Surrogate-model predictions for materials that may not exist:

## Mg11Co7Fe2GaRhTiGe7O40 (space group R3m)
ML-r2SCAN+U results
B_0: 184 GPa

## Rh3FBi8 (space group P2/m), (001) surface
ML-RPBE results
DFT (RPBE) adsorption energy for H*: 0.14 eV